At the ML-r2SCAN+rVV10 level, a neutral Bi vacancy in Ca6Al2GaBi8 in P6/mmm (Bi-rich) shows a defect formation energy of 0.64 eV. According to ML-DFT-r2SCAN, a neutral Yb vacancy in Yb3Pd2Ga9 in Immm (Yb-rich) has a defect formation energy of 2.79 eV. According to ML-DFT-r2SCAN, a neutral O vacancy in CoAl5Te3O18 in C2/m (O-rich) has a defect formation energy of 2.57 eV. At the ML-DFT-r2SCAN level, a neutral vacant N site (VN) in Mo5N4 in #62 (nitrogen-rich environment) shows a defect formation energy of 1.33 eV. According to ML-DFT-r2SCAN, a neutral Mn vacancy in Mn3Pt5 in Cmmm (Mn-rich) has a defect formation energy of 2.59 eV. According to ML-r2SCAN+rVV10, a neutral S vacancy in GeS in Pnma (S-rich) has a defect formation energy of 2.50 eV. At the ML-DFT-r2SCAN level, a neutral vacant Pd site (VPd) in Er4PdHg in #216 (palladium-rich environment) shows a defect formation energy of 2.66 eV. At the ML-DFT-r2SCAN level, a neutral P vacancy in BaP2O6 in C222 (P-rich) shows a defect formation energy of 11.07 eV. At the ML-DFT-r2SCAN level, a neutral vacant Zn site (VZn) in Zr5CuZn4 in #87 (zinc-rich environment) shows a defect formation energy of 1.84 eV. According to ML-DFT-r2SCAN, a neutral N vacancy in LiEu4Tl3N6 in Im-3m (N-rich) has a defect formation energy of 0.22 eV. At the ML-DFT-r2SCAN level, a neutral vacant Y site (VY) in yttrium trialuminide in #194 (yttrium-rich environment) shows a defect formation energy of 3.32 eV. According to ML-DFT-r2SCAN, a neutral vacant Sr site (VSr) in SrCa6Rh in #15 (strontium-rich environment) has a defect formation energy of 1.07 eV. According to ML-DFT-r2SCAN, a neutral vacant B site (VB) in LuB7TeO13 in #4 (boron-rich environment) has a defect formation energy of 5.61 eV. At the ML-DFT-r2SCAN level, a neutral S vacancy in Sc8CSe3S4 in R-3m (S-rich) shows a defect formation energy of 4.68 eV. At the ML-DFT-r2SCAN level, a neutral vacant S site (VS) in Pd7S4 in #18 (sulfur-rich environment) shows a defect formation energy of 2.06 eV. According to ML-DFT-r2SCAN, a neutral vacant Be site (VBe) in ammonium beryllium phosphate in #33 (beryllium-rich environment) has a defect formation energy of 8.20 eV.